These calculated values have been blurred a little, so none is exact

When S(C)-C(i) in cubic diamond (carbon) is calculated with approximate HSE (remark: the host may rearrange around S_C–C_i(-1)), the pairing energy (S(C)⁰ + C(i)⁻¹ ⇌ (S(C)–C(i))⁻¹, energy released on pairing) is 5.98 eV.

We ran approximate HSE on Si(Al)-Va(N) in wurtzite aluminum nitride (remark: Si_Al–v_N(+4) may not be converged) and found that its transition level ε(+4/+2) measured down from the CBM is 4.85 eV.

When O(P)-Va(Ga) in zinc-blende gallium(III) phosphide (F-43m, cubic) is calculated with approximate HSE, the transition level ε(0/-1) measured down from the CBM is 1.62 eV.

We ran approximate HSE on Si(Ge)-H(i) in α-quartz germania (P3_121, trigonal) and found that its pairing energy (Si(Ge)⁰ + H(i)⁺¹ ⇌ (Si(Ge)–H(i))⁺¹, energy released on pairing) is 0.25 eV.

We ran approximate HSE on B(C)-F(C) in 4H-silicon carbide and found that its pairing energy (B(C)⁻¹ + F(C)⁺¹ ⇌ (B(C)–F(C))⁰, energy released on pairing) is 0.76 eV.

We ran approximate HSE on Ge on Si's site next to S on O's site in alpha-quartz SiO2 (P3221) (remark: the host may rearrange around Ge_Si–S_O(-2)) and found that its transition level ε(-1/-2) measured from the VBM is 6.24 eV.

We ran approximate HSE on P(Si)-H(i) in sinoite (disilicon dinitride oxide) (remark: P_Si–H_i(+2) is lower with its parts further apart) and found that its pairing energy (P(Si)⁺¹ + H(i)⁺¹ ⇌ (P(Si)–H(i))⁺², energy released on pairing) is -1.18 eV.

We ran approximate HSE on Bi(Si)-P(Si) in diamond cubic silicon (Fd-3m, cubic) and found that its pairing energy (Bi(Si)⁰ + P(Si)⁺¹ ⇌ (Bi(Si)–P(Si))⁺¹, energy released on pairing) is -0.1 eV.

When Hf(Al)-Va(La) in rhombohedral LAO is calculated with approximate HSE, the pairing energy (Hf(Al)⁺¹ + Va(La)⁻² ⇌ (Hf(Al)–Va(La))⁻¹, energy released on pairing) is 0.89 eV.

We ran approximate HSE on Al(Si)-Ti(Hf) in hafnon (hafnium orthosilicate) and found that its transition level ε(-2/-3) measured from the VBM is 6.08 eV.

We ran approximate HSE on P(Se)-P(Se) in 2H-tungsten diselenide (remark: P_Se–P_Se(-1) has its parts in two layers) and found that its pairing energy (P(Se)⁻¹ + P(Se)⁰ ⇌ (P(Se)–P(Se))⁻¹, energy released on pairing) is -0.11 eV.

We ran approximate HSE on La(Hf)-La(Hf) in ferroelectric orthorhombic hafnia and found that its pairing energy (La(Hf)⁰ + La(Hf)⁰ ⇌ (La(Hf)–La(Hf))⁰, energy released on pairing) is 0.98 eV.

We ran approximate HSE on Ag(Zn)-Na(Zn) in zinc-blende ZnS (F-43m, cubic) and found that its pairing energy (Ag(Zn)⁺¹ + Na(Zn)⁻¹ ⇌ (Ag(Zn)–Na(Zn))⁰, energy released on pairing) is 0.94 eV.

We ran approximate HSE on Al on Sn's site next to Ta on Sn's site in rutile SnO2 (P42/mnm) and found that its pairing energy (n-type limit, EF = Ec, energy released on pairing) is 0.31 eV.

We ran approximate HSE on Ge(La)-Ge(La) in A-type lanthana and found that its pairing energy (Ge(La)⁺¹ + Ge(La)⁺¹ ⇌ (Ge(La)–Ge(La))⁺², energy released on pairing) is 0.48 eV.

We ran approximate HSE on bromine diffusing interstitially in ordered zinc-blende Si0.5Ge0.5 (+1 charge state) (remark: At the highest saddle the closed shell isn't the lowest electronic state) and found that its Em (3D) is 2.28 eV.

We ran approximate HSE on F(O)-H(i) in monoclinic ordered Hf0.5Zr0.5O2 (Pc, monoclinic) (chemically ordered alloy) and found that its pairing energy (F(O)⁺¹ + H(i)⁺¹ ⇌ (F(O)–H(i))⁺², energy released on pairing) is -0.25 eV.

We ran approximate HSE on Ga(In)-Hf(In) in bixbyite indium(III) oxide and found that its pairing energy (n-type limit, EF = Ec, energy released on pairing) is -0.14 eV.

We ran approximate HSE on Mg on Zn's site next to interstitial F in InGaZnO4 (P2/m) (an ordered alloy) (remark: Mg_Zn–F_i can rearrange into a lower defect) and found that its acceptor ionization energy (0/-1) is 1.31 eV.

When Al(Ga)-Cd(Ga) in wurtzite gallium(III) nitride is calculated with approximate HSE, the acceptor ionization energy (0/-1) is 0.46 eV.

We ran approximate HSE on Be(B)-Mg(B) in h-boron nitride (P6_3/mmc, hexagonal) (remark: Be_B–Mg_B(+2) can rearrange into a lower defect; the host may rearrange around Be_B–Mg_B(+1)) and found that its transition level ε(+2/+1) measured down from the CBM is 5.46 eV.

When S on O's site next to a vacancy of Ga in beta-Ga2O3 (C2/m) is calculated with approximate HSE (remark: S_O–v_Ga(+5) may not be converged; S_O–v_Ga can rearrange into a lower defect; S_O(+4) may not be converged; the host may rearrange around S_O(+4); v_Ga(+1) can rearrange into a lower defect; the host may rearrange around v_Ga(+1); v_Ga can rearrange into a lower defect), the pairing energy (S(O)⁺⁴ + Va(Ga)⁺¹ ⇌ (S(O)–Va(Ga))⁺⁵, energy released on pairing) is 7.35 eV.

When N(As)-Sn(Ga) in zinc-blende gallium(III) arsenide (F-43m, cubic) is calculated with approximate HSE, the pairing energy (neutral defects, energy released on pairing) is 0.09 eV.

We ran approximate HSE on Si(Y)-Zr(Y) in cubic yttria (Ia-3, cubic) (remark: some electrons of Si_Y(-2) may be the host's own) and found that its pairing energy (n-type limit, EF = Ec, energy released on pairing) is 0.82 eV.

We ran approximate HSE on Nb(Zr)-H(i) in monoclinic zirconium dioxide (P2_1/c, monoclinic) and found that its acceptor ionization energy (0/-1) is 4.43 eV.

We ran approximate r²SCAN on carbon diffusing interstitially in zinc-blende indium(III) phosphide (+2 charge state) and found that its Em (3D) is 1.28 eV.

We ran approximate HSE on C(Al)-N(O) in α-aluminum oxide (R-3c, rhombohedral) and found that its transition level ε(-2/-3) measured from the VBM is 7.51 eV.

When B(Be)-Va(Be) in wurtzite beryllia is calculated with approximate HSE (remark: some electrons of B_Be–v_Be(-5) may be the host's own; B_Be–v_Be(-5) may not be converged), the pairing energy (B(Be)⁻³ + Va(Be)⁻² ⇌ (B(Be)–Va(Be))⁻⁵, energy released on pairing) is -2.11 eV.

We ran approximate HSE on chromium diffusing interstitially in rhombohedral yttrium oxyfluoride (+3 charge state, unpaired electrons: 3) (remark: r2SCAN's barrier changed by +0.56 eV from the smaller supercell to the larger, so it may not be converged in the cell's size; In r2SCAN the search met a form with two or more host atoms on other elements' sites, 2.6 eV under the path's top) and found that its barrier to migration along the (0 0 1) plane is 2.83 eV.

We ran approximate HSE on Si on Sb's site next to a vacancy of Sb in zinc-blende GaSb (F-43m) (remark: Si_Sb–v_Sb can rearrange into a lower defect; v_Sb can rearrange into a lower defect) and found that its pairing energy (Si(Sb)⁻¹ + Va(Sb)⁺¹ ⇌ (Si(Sb)–Va(Sb))⁰, energy released on pairing) is 0.14 eV.

We ran approximate HSE on In(Zn)-H(i) in wurtzite zinc(II) oxide and found that its pairing energy (In(Zn)⁺¹ + H(i)⁺¹ ⇌ (In(Zn)–H(i))⁺², energy released on pairing) is -0.67 eV.

We ran approximate HSE on Va(Ca)-F(i) in α-calcium fluoride and found that its transition level ε(-1/-2) measured from the VBM is 2.94 eV.